# Neural-network predictions for real and hypothetical materials (not first-principles results)

1. amorphous Si60B40 oxynitride with 6% N: ML-r²SCAN+rVV10 (remark: a learned potential made the glass) density 2.09 g/cm³
2. amorphous (Nb₂O₅)₀.₈₃₅(ZrO₂)₀.₁₆₅: ML-r²SCAN+rVV10 (remark: a learned potential made the glass) density 4.25 g/cm³